Estimated by a model fitted to DFT

When Re on Hf's site next to Sc on Hf's site in monoclinic HfO2 [P21/c] is calculated with ML-estimated HSE06 (remark: shallow levels aren't counted), the transition level above valence band (+1/0) is 2.8 eV.